The numbers that follow are not calculations or measurements: all are machine-learned estimates of what the specified method would give. Some random noise has been added.

With exchange and correlation described by surrogate r2SCAN, the segregation energy per atom (most stable interface position minus a position inside the semiconductor) for P at a site normally held by Si where Ti2Pd3 meets SiGe(001) (remark: an idealized interface) is -1.3 eV.
The predicted best-site segregation energy for an extra B atom between lattice sites at the plane of contact between LaGa2 and Si(110) (remark: an idealized interface), using surrogate r2SCAN, is about -2.9 eV.
Entry for the nearest-neighbour pair of Li at an interstitial site and one Al atom in an interstitial position in HfZrO4 (Pc): surrogate HSE06 neutral-pair binding energy = about 0.1 eV.
For a system consisting of the AgMg(110)/Mg-ended MgB2(0001) (aluminium diboride structure) stack with 0.92 ML of Zr between the layers (remark: not checked against measurements), the surrogate r2SCAN relaxed separation energy per unit area is about 2.55 J/m².
Estimated binding energy for Cu on the Si sublattice adjacent to F substituting for Ge in SiGe (remark: all defects neutral) (surrogate HSE06): about 2.0 eV.
Our surrogate r2SCAN estimate of the interface segregation energy (lowest-energy interface site minus semiconductor bulk site) for Sb substituting for Si at the boundary between Si(001) and a film of amorphous CaO (remark: an idealized interface; a learned potential made the glass) is about -0.1 eV.
The predicted interface segregation energy for the Cr3Si/Si(001) heterointerface hosting an extra Li atom between lattice sites (remark: an idealized interface), using surrogate r2SCAN, is -0.4 eV.
